These calculated values have been blurred a little, so none is exact

crystal, space group, case, functional, remark, result
zinc-blende GaAs, -, As_Ga-Te_As pair, approximate HSE06, -, association energy for As_Ga(0) + Te_As(+1) + e⁻ → As_Ga–Te_As(0) 0.45 eV
2H-WSe2, -, O in place of one Se atom paired with O on the Se site, approximate HSE06, -, binding energy for E_F pinned at the valence band's top 0.39 eV
diamond cubic Si, Fd-3m, Sn at a Si site paired with a V_Si vacancy, approximate HSE06, -, binding energy (positive if they attract) (Sn_Si(0) + v_Si(-1) → Sn_Si–v_Si(-1)) 0.88 eV
cassiterite (SnO2), -, Sb at a site normally held by Sn paired with a vacancy left by a missing O atom at nearest-neighbour distance, approximate HSE06, -, binding energy when E_F lies at the conduction band's bottom 1.03 eV
monoclinic ZrO2, P21/c, Sc_Zr-F_i pair, approximate HSE06, Sc_Zr–F_i(0) can rearrange into a lower defect; the host may rearrange around Sc_Zr–F_i(0); Sc_Zr–F_i can rearrange into a lower defect, energy of the 0/-2 transition above the valence band top 1.5 eV
wurtzite GaN, -, nearest-neighbour pair of one P atom in place of a host N atom and substitutional Mn on the Ga site, approximate HSE06, -, thermodynamic 0/-1 level above the valence band 3.15 eV
HfO2, -, "C_O–V_O complex in the 0 charge state, monoclinic", approximate r2SCAN, -, migration barrier (along [0 1 0]) 2.59 eV
α-Al2O3, -, O monovacancy with the V_Al defect as its nearest neighbour, approximate HSE06, v_Al can rearrange into a lower defect, complex binding energy for total charge -1 3.19 eV
CdTe, F-43m, "migration of interstitial hydrogen, zinc-blende, charge +1", approximate r2SCAN, -, long-range migration barrier (in all three dimensions) 0.83 eV
CaF2, Fm-3m, Na_Ca-V_Ca pair, approximate HSE06, -, binding energy for Na_Ca(-1) + v_Ca(-1) → Na_Ca–v_Ca(-2) -0.19 eV
BN, F-43m, complex of a vacancy on the B site and a H atom at an interstitial site, approximate HSE06, -, E_C − ε(0/-1) 3.44 eV
monoclinic Ga2O3, -, Mg at a site normally held by Ga directly beside a single Mg atom replacing Ga, approximate HSE06, -, energy gain upon Mg_Ga(-1) + Mg_Ga(0) → Mg_Ga–Mg_Ga(-1) -0.28 eV
zircon-type HfSiO4, -, nearest-neighbor pair of substitutional N on the O sublattice and a N_O substitution, approximate HSE06, -, binding energy (positive if they attract) (N_O(-1) + N_O(-1) → N_O–N_O(-2)) -0.03 eV
β-Si3N4, -, single N vacancy as a nearest neighbour of Mg occupying one Si site, approximate HSE06, -, -2/-3 thermodynamic level below the CBM 0.82 eV
SiC, P63mc, "mobile interstitial Hf, q = 0, 4H", approximate HSE06, "The lowest form's or the saddle's largest moves, in the smaller cell and then in HSE06, add up to over 0.8 Å, so HSE06's value is less sure", energy barrier for diffusion (excluding formation) (within the (0 0 1) plane) 2.35 eV
wurtzite AlN, -, B on Al's site next to C on N's site, approximate HSE06, -, (+2/0) level measured from the valence band maximum 1.01 eV
C, Fd-3m, "Sn on interstitial sites in charge state +2, diamond-cubic", approximate r2SCAN, "r2SCAN's barrier changed by -0.55 eV from the smaller supercell to the larger, so it may not be converged in the cell's size; In r2SCAN a form with the displaced host atom further from the guest, or the host further rearranged, lies up to 0.5 eV below the lowest compact form", migration barrier (in all three dimensions) 4.54 eV
Ag, Fm-3m, "C migration by the interstitial mechanism, fcc", approximate r2SCAN, -, kinetic barrier to long-range diffusion (in all three dimensions) 0.38 eV
"Hf0.5Zr0.5O2 in hafnia's polar orthorhombic form, with Hf and Zr in alternate (001) planes", -, Al_Zr-Ta_Hf complex, approximate HSE06, some electrons of Al_Zr–Ta_Hf(-5) may be the host's own; Al_Zr–Ta_Hf(-5) may not be converged; some electrons of Ta_Hf(-4) may be the host's own, fixed-charge binding energy (q = -5) -0.32 eV
In2O3, -, "interstitial Ag atoms in charge state +1, bixbyite", approximate r2SCAN, -, rate-limiting migration barrier (in all three dimensions) 1.31 eV
GeO2, -, "N(i) with charge +3, α-quartz", approximate HSE06, -, migration barrier (along [0 0 1]) 1.14 eV
CuAu-I ordered InGaAs2, -, "vacant In site in the first coordination shell of the Si_In substitutional defect, an ordered alloy", approximate HSE06, -, position of the -1/-2 level above the VBM 0.4 eV
germanium, -, substitutional P on the Ge site and the C-on-Ge substitution side by side, approximate HSE06, -, +1/0 ionization level above the VBM 0.12 eV
alpha-quartz SiO2, -, single O interstitial paired with Sn occupying one Si site at nearest-neighbour distance, approximate HSE06, the host may rearrange around Sn_Si–O_i(-1), reaction energy gain for Sn_Si(0) + O_i(-1) → Sn_Si–O_i(-1) 0.41 eV
alpha-SnO, P4/nmm, In on Sn's site next to a vacancy of Sn, approximate HSE06, -, pair binding energy (In_Sn(-1) + v_Sn(-2) → In_Sn–v_Sn(-3)) -0.37 eV
zinc-blende GaP, -, one N atom in place of a host P atom immediately neighbouring substitutional Cd on the Ga site, approximate HSE06, -, binding energy of the complex formed via Cd_Ga(-1) + N_P(0) → Cd_Ga–N_P(-1) 0.55 eV
zinc-blende InP, F-43m, nearest-neighbor pair of Zn in place of one In atom and N on the P site, approximate HSE06, at or just beyond a band edge in HSE06, energy of the 0/-1 transition above the valence band top 0.13 eV
C54 TiSi2, -, Al_Ti bound to a nearest-neighbour Ti vacancy, approximate r2SCAN, -, rate-limiting migration barrier (within the (0 0 1) plane) 4.17 eV
bixbyite Y2O3, -, Si on Y's site next to Si on Y's site, approximate HSE06, -, complex binding energy with E_F at mid-gap 1.12 eV
wurtzite ZnO, -, Sn atom occupying a Zn site next to interstitial H, approximate HSE06, Sn_Zn–H_i(+3) is lower with its parts further apart, binding energy associated with Sn_Zn(+2) + H_i(+1) → Sn_Zn–H_i(+3) -0.76 eV
fcc Au, -, Ni_Au-V_Au pair, approximate r2SCAN, "2 of the search's elastic bands or relaxations gave no result, which could hide a lower path", hopping barrier for long-range diffusion (in all three dimensions) 1.19 eV
La2O3, P-3m1, "Ge atom at an interstitial site carrying total charge +4, hexagonal", approximate r2SCAN, "The lowest form's or the saddle's largest moves, in the smaller cell and then in HSE06, add up to over 0.8 Å, so HSE06's value is less sure", diffusion barrier (within the (0 0 1) plane) 1.35 eV